About these data: all values are estimated by a machine-learned model of the named method and are neither calculated nor measured. Some random noise has been added.

Turning to Ru(0001)/zircon-type YVO4(100) with 7.9e14 O atoms per square centimetre between film and substrate (remark: not checked against measurements), the surrogate r2SCAN separation energy per unit area (after relaxation, impurity kept on the side that minimizes the energy) amounts to 0.2 J/m².
With exchange and correlation described by surrogate r2SCAN, the work of adhesion (energy per area to part the interface into relaxed surfaces, leaving the impurity where the energy is lower) for Pd(001) in contact with VB(101) (CrB structure) across an interface containing 7.4 atoms/nm² of S (remark: not checked against measurements) is about 1.35 J/m².
This section concerns the NiAl(110)/Y-ended YB2(0001) (aluminium diboride structure) interface after the addition of 5.3 F atoms per square nanometre (remark: not checked against measurements), whose interfacial work of separation in surrogate r2SCAN is 0.7 J/m².
Entry for a layer of Mg(0001) on a substrate of baddeleyite-type HfO2(-111) with 12.6 atoms/nm² of B sandwiched between them (remark: not checked against measurements): surrogate r2SCAN interfacial work of separation = about 0.70 J/m².
The surrogate r2SCAN+rVV10 data give the work of separation (relaxed separated slabs minus the joined interface, per unit area, with the impurity on its preferred side) for W(110) bonded to C-ended ζ-Fe2N-type W2C(110) with 1/2 ML of N in between (remark: this method has passed no lab check, and failed one on pairs that react) as 2.6 J/m2.
For GeO2(110) (rutile structure) covered first with an amount of Si equivalent to 0.17 ML and then with Cr(110) (remark: not checked against measurements), the work of separation (relaxed, with the impurity staying on whichever surface gives the lower energy) expected from surrogate r2SCAN is about 0.93 J/m².
The work of adhesion (energy per area to part the interface into relaxed surfaces, leaving the impurity where the energy is lower) for W(110) bonded to HfO2(001) (baddeleyite structure) with 2/3 ML of Cl in between (remark: not checked against measurements), according to surrogate r2SCAN, is 0.13 J/m2.
The predicted work of separation for Sb(0001)/fluorite-type CaF2(111) with Mg at a dose of 1.4e15 cm^-2 between film and substrate (remark: not checked against measurements), using surrogate r2SCAN, is about 0.6 J/m².
The short answer is that the surrogate r2SCAN+rVV10 relaxed separation work for the Ga(010)/FeSi-type CoSi(001) junction incorporating 3.1 atoms of Cl per square nanometre (remark: this method has passed no lab check, and failed one on pairs that react) is about 1.7 J/m2.
Surrogate r2SCAN+rVV10 puts the film-substrate work of separation (including relaxation, with the impurity remaining on the surface where it is more stable) for the Fe(110)/rock salt-type HfC(001) boundary decorated with C at 4.0 atoms per nm² (remark: this method has passed no lab check, and failed one on pairs that react) at 2.9 J/m2.
